{"compound": "Hf36Ta33As15Sb16 glass (at.%)", "method": "ML-r2SCAN meta-GGA", "remark": "a learned potential made the glass", "DC dielectric constant": 19.3}
{"compound": "MgF2 (100) on a Pd2B (010) substrate", "method": "ML-r²SCAN+rVV10", "remark": "this method failed a lab check", "ideal work of separation (W_sep) [J m⁻²]": 0.52}
{"compound": "F-43m GaP(100) on P-421m SrTe3(001)", "method": "ML-r²SCAN+rVV10", "remark": "this method failed a lab check", "ideal work of separation (W_sep) [J m⁻²]": 1.50}
{"compound": "ordered CaHf0.5Ti0.5As2", "space_group": "P2/m", "method": "ML-r2SCAN meta-GGA", "intraband plasma frequency [eV]": 2.14}
{"compound": "ordered GaAs0.75P0.25", "space_group": "P-43m", "method": "ML-HSE06 hybrid DFT", "estimated energy band gap [eV]": 1.68}
{"compound": "RuAl (110) bonded to TiO2-terminated BaTiO3 (001)", "method": "ML-r²SCAN+rVV10 with HSE06 band edges", "n-type Schottky barrier height [eV]": 0.11}
{"compound": "TiNiSr2O6(101) surface", "space_group": "I4/m", "method": "ML-r2SCAN meta-GGA", "surface formation energy [J m⁻²]": 1.36}
{"compound": "BaSc3Te4", "space_group": "Cmmm", "method": "ML-r²SCAN+rVV10", "intraband plasma frequency [eV]": 3.53}